Estimated by a model fitted to DFT

Within estimated HSE06, the F_i-Mn_i complex in wurtzite GaN is found to have a binding energy of the neutral pair of 2.67 eV.
Al on Si's site next to interstitial Be in α-quartz SiO2 was studied in ML-predicted HSE06, where its binding energy (positive if they attract) (between neutral defects) equals 4.41 eV.